# Output of a DFT surrogate for known or invented materials (not simulated directly)

* orthorhombic Y7Te (Cmcm): ML-DFT-r2SCAN formation energy -0.35 eV/atom
* triclinic Sr4Ta6V2PtO26 (P-1): ML-DFT-r2SCAN formation energy -2.96 eV/atom